Estimates for ideal, clean interfaces

Crystal  Method  Remark  Work of separation per unit area [J m⁻²]
Nb(100) [Im-3m]/Rh(111) [Fm-3m] junction  estimated r²SCAN+rVV10  -  5.3
Pt2Ge(10-10) [P-62m]/Mo3Ga(110) [Pm-3n] junction  estimated r²SCAN+rVV10  -  4.7
Ag(100) [Fm-3m]/AuBr(001) [P42/ncm] junction  estimated r²SCAN+rVV10  this method failed a lab check: work of separation  0.6
Pm-3m YB6(110) on I4/mcm Pt3Ge(112)  estimated r²SCAN+rVV10  -  3.5